# Properties predicted by machine learning for known or invented materials (not first-principles results)

amorphous HfSiO₄ covered by VMo / ML-r2SCAN (remark: a learned potential made the glass) / unrelaxed W_sep 1.93 J/m^2
ZrGaSb in P4/nmm / ML-r2SCAN / average linear thermal expansion coefficient at 300 K 12.3 10⁻⁶/K
YGe/CdTe(110) Schottky contact / ML-r2SCAN / interfacial energy -0.23 J/m^2
ZrSe₂(0001) covered by BiPO₄(0001) / ML-r²SCAN+rVV10 with HSE06 band edges / valence band offset ΔE_v (positive if lower in ZrSe₂) -1.71 eV
film of cubic ZrO₂(111) on CaS(100) / ML-r²SCAN+rVV10 (remark: this method failed a lab check) / interfacial work of separation 0.64 J/m^2
orthorhombic ordered Rb₀.₂K₀.₈At in Immm, no. 71 / ML-r²SCAN+rVV10 / effective mass of electrons 0.28 m_0
amorphous hafnium phosphorus tantalum scandium oxide (P/(Hf+P+Ta+Sc) = 0.14, Ta/(Hf+P+Ta+Sc) = 0.11, Sc/(Hf+P+Ta+Sc) = 0.07) / ML-r²SCAN+rVV10 (remark: a learned potential made the glass) / density 7.78 g/cm³
cubic Rh₄Pt₃Ge in Im3̄m, no. 229, (1 1 0) surface / ML-RPBE / RPBE ΔE_ads(*S) -1.73 eV
NiAl(110)/1L α-In₂Se₃ (tetrahedral In down) / ML-r²SCAN+rVV10 / unrelaxed work of adhesion 0.34 J/m^2
cubic Ta₃Zn₂N in P4₁32, no. 213, (1 0 0) surface / ML-r2SCAN / specific surface energy 2.79 J/m^2
film of LiCl(100) on Si₂N₂O(110), coincidence cell 3 / ML-r²SCAN+rVV10 (remark: this method failed a lab check) / interfacial work of separation 0.99 J/m^2
tetragonal LaCu₂SiP in I4mm, no. 107, (1 1 1) surface / ML-RPBE / RPBE ΔE_ads(*H) -0.24 eV
rhombohedral SrSiO₃ in R3, no. 146, Si on the Sr site / an ML model of the study of a defect (r²SCAN, against HSE06's band edges, with one trapped carrier's self-interaction removed) (remark: further charges may be stable) / ΔE_f of the defect at midgap under optimal growth conditions for its formation 2.08 eV
Cu–Au–La metallic glass (71 at.% Cu, 15 at.% Au and 14 at.% La) / ML-r2SCAN (remark: a learned potential made the glass) / energy of formation from the elements -0.14 eV per atom
tetragonal Sr₂AlO₄ in I4/mmm, no. 139, (1 0 3) surface / ML-r2SCAN / work function Φ 5.30 eV
amorphous Zn68Ga25Se7 oxide / ML-r²SCAN+rVV10 (remark: a learned potential made the glass) / Young's modulus 89 GPa
film of ZrTe(112̄0) on hexagonal InS(0001) / ML-r²SCAN+rVV10 (remark: this method failed a lab check) / interfacial work of separation 0.75 J/m^2
CrN(100) covered by Ca₄Sb₂O(001) / ML-r²SCAN+rVV10 with HSE06 band edges / valence band offset ΔE_v (positive if lower in CrN) 0.64 eV
orthorhombic Ca₃Mg₃PdO₈ in Pbam, no. 55, O vacancy / ML-r²SCAN with HSE06 band edges (remark: further charges may be stable) / (−/0) defect level above the top of the valence band 2.53 eV
a-As–Sb–Te (53 at.% As, 8 at.% Sb and 39 at.% Te) / ML-r²SCAN+rVV10 (remark: a learned potential made the glass) / energy of formation from the elements 0.12 eV per atom
tetragonal GaCo₁₃Ge₉ in P4mm, no. 99 / ML-r2SCAN (remark: without LO-TO splitting) / highest Γ-point phonon frequency 318 cm^-1
monoclinic Na₂ScBiAs₃S₁₃ in Cc, no. 9 / ML-r²SCAN+rVV10 / m_h* 6.0 m_0
orthorhombic Ba₂SnC₃O₉ in Cmc2₁, no. 36 / ML-r²SCAN+rVV10 / formation energy -2.15 eV per atom
CuZn(110)/1L antimonene / ML-r²SCAN+rVV10 with HSE06 band edges (remark: this method failed a lab check) / n-type SBH 0.62 eV